ML estimates for known or invented materials.

We ran ML-r²SCAN+rVV10 with HSE06 band edges on the AlInAs2(100) (P-4m2) [zincblende (110)]/ZnF2(101) (P42/mnm) heterojunction and found that its valence offset (film less substrate) is 4.56 eV. We ran ML-r²SCAN+rVV10 with HSE06 band edges on the SrGeTeO6(0001) (P312)/CdTe(110) (F-43m) heterojunction and found that its valence offset (film less substrate) is -1.26 eV. When the SrF2(110) (Fm-3m)/BaAl2O4(0001) (P6322) heterojunction is calculated with ML-r²SCAN+rVV10 with HSE06 band edges, the valence offset (film less substrate) is -2.45 eV. When the Cu2SnS3(010) (Cc)/Se(10-10) (P3121) heterojunction is calculated with ML-r²SCAN+rVV10 with HSE06 band edges, the valence offset (film less substrate) is 0.21 eV. We ran ML-r²SCAN+rVV10 with HSE06 band edges on the RbLuO2(0001) (R-3m)/AgCl(100) (Fm-3m) heterojunction and found that its valence offset (film less substrate) is 1.68 eV. We ran ML-r²SCAN+rVV10 with HSE06 band edges on I4/mmm Li2CN2(101) on R-3m YOF(0001) and found that its valence offset (film less substrate) is 2.26 eV. We ran ML-r²SCAN+rVV10 with HSE06 band edges on the K2HgO2(001) (I4/mmm)/SnO2(101) (P42/mnm) heterojunction, coincidence cell 3 and found that its valence offset (film less substrate) is 2.50 eV. We ran ML-r²SCAN+rVV10 with HSE06 band edges on the CaSe(100) (Fm-3m)/CaH2(001) (Pnma) heterojunction and found that its valence offset (film less substrate) is 0.83 eV. We ran ML-r²SCAN+rVV10 with HSE06 band edges on the CaTiO3(010) (Pnma)/TlCl(110) (Pm-3m) heterojunction and found that its valence offset (film less substrate) is -1.22 eV. When the BiVO4(010) (C2/c)/Na2Te(110) (Fm-3m) heterojunction is calculated with ML-r²SCAN+rVV10 with HSE06 band edges, the valence offset (film less substrate) is -1.81 eV. When the Ca3AsN(110) (Pnma)/GeSb2Te4(0001) (R-3m) heterojunction is calculated with ML-r²SCAN+rVV10 with HSE06 band edges, the valence offset (film less substrate) is 0.33 eV. We ran ML-r²SCAN+rVV10 with HSE06 band edges on the BP(110) (F-43m)/BaO2(001) (I4/mmm) heterojunction and found that its valence offset (film less substrate) is 0.04 eV. When Pnna BiTaO4(010) on P63/mmc BN(0001) is calculated with ML-r²SCAN+rVV10 with HSE06 band edges, the valence offset (film less substrate) is 0.88 eV. When the TmOI(001) (P4/nmm)/AgInS2(110) (I-42d) heterojunction is calculated with ML-r²SCAN+rVV10 with HSE06 band edges (remark: 4f levels left out), the valence offset (film less substrate) is -0.44 eV. When the Ba2In2O5(100) (Ima2)/YCrO3(001) (Pnma) heterojunction is calculated with ML-r²SCAN+rVV10 with HSE06 band edges, the valence offset (film less substrate) is 0.97 eV. We ran ML-r²SCAN+rVV10 with HSE06 band edges on the BaSb2O6(10-12) (P-31m)/Bi4Si3O12(110) (I-43d) heterojunction and found that its valence offset (film less substrate) is -1.16 eV.